In3AsS6 [P-1]
functional: ML-r2SCAN+rVV10
isotope-pure κph at T = 300 K, averaged over directions (BTE, r2SCAN): 1.31 W m-1 K-1

monoclinic Y2RuO6 [P2/c], at T = 300 K
functional: ML-r²SCAN
κ_lat without phonon-isotope scattering: 3.8 W m-1 K-1

cubic La3As5O12 [I-43m], at T = 300 K
functional: ML-r²SCAN
κ_lat without phonon-isotope scattering: 1.74 W m-1 K-1

monoclinic Sr5Ca5Zn2S6O6 [C2/m]
functional: ML-r²SCAN
isotope-pure κph at T = 300 K, averaged over directions (BTE, r2SCAN): 2.99 W m-1 K-1

monoclinic OsSiTe [P2_1/c]
functional: ML-r2SCAN+rVV10
isotope-pure κph at T = 300 K, averaged over directions (BTE, r2SCAN): 26.7 W m-1 K-1

triclinic Ra4Ce2FeBSe11 [P1]
functional: ML-r2SCAN+rVV10
isotope-pure κph at T = 300 K, averaged over directions (BTE, r2SCAN): 0.71 W m-1 K-1

BeCdHgTe3 [I4/mmm], temperature: 300
functional: ML-r²SCAN
isotope-pure κph at T = 300 K, averaged over directions (BTE, r2SCAN): 1.03 W m-1 K-1

hexagonal Sr2CuAgAs2 [P-6m2], at T = 300 K
functional: ML-r²SCAN
κ_lat without phonon-isotope scattering: 3.00 W m-1 K-1

orthorhombic Ba3Sb4 [Fdd2]
functional: ML-r2SCAN+rVV10
isotope-pure κph at T = 300 K, averaged over directions (BTE, r2SCAN): 0.99 W m-1 K-1

tetragonal MgCdTe2 [P-4m2], at T = 300 K
functional: ML-r2SCAN+rVV10
κ_lat without phonon-isotope scattering: 5.5 W m-1 K-1

orthorhombic Ga2PbF9 [Pbcn], at T = 300 K
functional: ML-r2SCAN+rVV10
κ_lat without phonon-isotope scattering: 2.03 W m-1 K-1

rhombohedral Be2Al6In2PN11 [R3], at T = 300 K
functional: ML-r²SCAN
κ_lat without phonon-isotope scattering: 32 W m-1 K-1

hexagonal Tm3In2WN7 [P6_3/mmc], at T = 300 K
functional: ML-r²SCAN
κ_lat without phonon-isotope scattering: 11.6 W m-1 K-1

orthorhombic Sr2YSb3Te8 [Pbcm], at T = 300 K
functional: ML-r2SCAN+rVV10
κ_lat without phonon-isotope scattering: 0.67 W m-1 K-1

trigonal Sn2GeBr6 [P-3m1], temperature: 300
functional: ML-r2SCAN+rVV10
isotope-pure κph at T = 300 K, averaged over directions (BTE, r2SCAN): 0.68 W m-1 K-1

trigonal Pt2TiO6 [P321], at T = 300 K
functional: ML-r2SCAN+U
κ_lat without phonon-isotope scattering: 22.0 W m-1 K-1

tetragonal MnZnS2 [P-4m2]
functional: ML-r2SCAN+rVV10
isotope-pure κph at T = 300 K, averaged over directions (BTE, r2SCAN): 22.8 W m-1 K-1

monoclinic BaSc2Te4 [C2/m], temperature: 300
functional: ML-r2SCAN+rVV10
isotope-pure κph at T = 300 K, averaged over directions (BTE, r2SCAN): 2.08 W m-1 K-1

monoclinic Li3CoFe2O6 [C2/m], temperature: 300
functional: ML-r²SCAN
isotope-pure κph at T = 300 K, averaged over directions (BTE, r2SCAN): 7.3 W m-1 K-1

Ti3Ru2O11 [C2/c], at 300 K
functional: ML-r2SCAN+U
κ_lat without phonon-isotope scattering: 6.7 W m-1 K-1

Rb2PbGe [P-42c], temperature: 300
functional: ML-r²SCAN
isotope-pure κph at T = 300 K, averaged over directions (BTE, r2SCAN): 0.251 W m-1 K-1

tetragonal Li2Zr2Rh2TlBi [I-42d], temperature: 300
functional: ML-r²SCAN
isotope-pure κph at T = 300 K, averaged over directions (BTE, r2SCAN): 5.1 W m-1 K-1

Cs2Se2S [Pmn21], at 300 K
functional: ML-r2SCAN+rVV10
κ_lat without phonon-isotope scattering: 0.45 W m-1 K-1

monoclinic ZnInAlS4 [P2_1], at T = 300 K
functional: ML-r²SCAN
κ_lat without phonon-isotope scattering: 7.1 W m-1 K-1

monoclinic AgMgGe2O6 [C2/c]
functional: ML-r2SCAN+rVV10
isotope-pure κph at T = 300 K, averaged over directions (BTE, r2SCAN): 5.5 W m-1 K-1

monoclinic MgGa2Te9Mo8S8 [P2_1]
functional: ML-r2SCAN+rVV10
isotope-pure κph at T = 300 K, averaged over directions (BTE, r2SCAN): 7.0 W m-1 K-1

FeNiP6 [Pna21], at 300 K
functional: ML-r²SCAN
κ_lat without phonon-isotope scattering: 27.2 W m-1 K-1

triclinic Ga2AlAsSe3 [P1], temperature: 300
functional: ML-r²SCAN
isotope-pure κph at T = 300 K, averaged over directions (BTE, r2SCAN): 10.7 W m-1 K-1

orthorhombic iridium disulfide [Pnma], at T = 300 K
functional: ML-r²SCAN
κ_lat without phonon-isotope scattering: 23.9 W m-1 K-1

monoclinic Na14AlGe7N15 [C2/m], at T = 300 K
functional: ML-r²SCAN
κ_lat without phonon-isotope scattering: 3.09 W m-1 K-1

Ag2ZnGeS4 [I-4]
functional: ML-r2SCAN+rVV10
isotope-pure κph at T = 300 K, averaged over directions (BTE, r2SCAN): 0.67 W m-1 K-1

tetragonal Mg3Zn9Hg4O16 [I-42m]
functional: ML-r²SCAN
isotope-pure κph at T = 300 K, averaged over directions (BTE, r2SCAN): 2.77 W m-1 K-1